CHfY2 (R-3m)
functional: ML-r2SCAN
K0: 74 GPa

Al(001) on Ni2Si(210) (Co2Si structure)
functional: ML-r2SCAN+rVV10
remark: this method failed a lab check
work of separation (WoS): 3.05 J m⁻²